Machine-learning estimates, not calculations

We ran ML-r2SCAN+rVV10 on Pbam Ru5Si3(100) on P-421c Pd4Se(100) and found that its work of separation W_sep is 3.99 J m⁻².
When ZrN(100) (Fm3̄m) deposited on Ca₄Bi₂O(001) (I4/mmm) is calculated with ML-r2SCAN+rVV10 (remark: this method failed a lab check: work of separation), the work of separation W_sep is 0.89 J m⁻².